These calculated values have been blurred a little, so none is exact

[approximate DFT-HSE06] hafnon (HfSiO₄), yttrium-hydrogen pair (Y_Hf–Hᵢ): binding energy Eb (isolated defects minus complex) for Fermi energy at the valence band edge = 0.15 eV
[approximate DFT-HSE06] cubic Sc₂O₃ (space group #206), nitrogen-hydrogen pair (N_O–Hᵢ): binding energy Eb (isolated defects minus complex) for N_O′ + Hᵢ′ -> (N_O-Hᵢ)′′ = -0.15 eV
[approximate DFT-r2SCAN] hexagonal La₂O₃, diffusion of interstitial nickel, q = +2, unpaired electrons: 2 (remark: The lowest form's or the saddle's largest moves, in the smaller cell and then in HSE06, add up to over 0.8 Å, so HSE06's value is less sure): (0 0 1) in-plane migration barrier = 0.74 eV
[approximate DFT-HSE06] diamond cubic Si, tin-zinc pair (Sn_Si–Zn_Si) (remark: at or just beyond a band edge in HSE06): transition level ε(+/0) measured from the VBM = -0.04 eV
[approximate DFT-HSE06] wurtzite GaN (space group #186), boron-silicon pair (B_Ga–Si_Ga): binding energy Eb (isolated defects minus complex) for B_Ga× + Si_Ga• -> (B_Ga-Si_Ga)• = 0.2 eV
[approximate DFT-HSE06] wurtzite AlN (space group P63mc), O on N's site next to Ti on Al's site: binding energy Eb (isolated defects minus complex) for O_N• + Ti_Al′ -> (O_N-Ti_Al)× = 1.24 eV
[approximate DFT-HSE06] tetragonal rutile SnO₂, gallium-nitrogen pair (Ga_Sn–N_O) (remark: Ga_Sn–N_O(+3) has rearranged away from the named sites; N_O(+4) may not be converged; the host may rearrange around N_O(+4)): binding energy Eb (isolated defects minus complex) for Ga_Sn′ + N_O•••• -> (Ga_Sn-N_O)••• = 3.44 eV
[approximate DFT-HSE06] 2H-MoS₂ (space group #194), fluorine incorporated on the sulfur sublattice: transition level ε(0/-) measured from the VBM = 1.75 eV
[approximate DFT-HSE06] InGaZnO₄ (space group #10), magnesium-vacancy pair (Mg_Zn–V_O), ordered alloy structure: binding energy Eb (isolated defects minus complex) for Mg_Zn× + V_O× -> (Mg_Zn-V_O)× = -0.31 eV
[approximate DFT-HSE06] baddeleyite-type HfO₂, sulfur-sulfur pair (S_O–S_O) (remark: a level of S_O–S_O may be missing): transition level ε(4+/2+) measured from the VBM = 2.21 eV
[approximate DFT-HSE06] alpha-Al₂O₃, oxygen-oxygen pair (Oᵢ–Oᵢ): transition level ε(0/2-) measured down from the CBM = 4.29 eV
[approximate DFT-HSE06] zinc-blende CdTe (space group F-43m), Ga on Cd's site next to Na on Cd's site: binding energy Eb (isolated defects minus complex) for Fermi energy at the conduction band edge = 0.16 eV
[approximate DFT-HSE06] MgO (space group #225), boron-fluorine pair (B_Mg–F_O) (remark: B_Mg–F_O(-2) can rearrange into a lower defect; B_Mg–F_O can rearrange into a lower defect; at or just beyond a band edge in HSE06): transition level ε(-/2-) measured from the VBM = 6.47 eV
[approximate DFT-HSE06] beta-Si3N4 (space group P63/m), interstitial O next to interstitial O (remark: O_i–O_i can rearrange into a lower defect): binding energy Eb (isolated defects minus complex) for Oᵢ× + Oᵢ× -> (Oᵢ-Oᵢ)× = 1.32 eV
[approximate DFT-HSE06] zinc-blende GaAs, arsenic-hydrogen pair (As_Ga–Hᵢ): binding energy Eb (isolated defects minus complex) for As_Ga× + Hᵢ′ -> (As_Ga-Hᵢ)′ = 0.93 eV
[approximate DFT-r2SCAN] rhombohedral LiTaO₃, diffusion of interstitial argon, q = 0: Em (3D) = 2.14 eV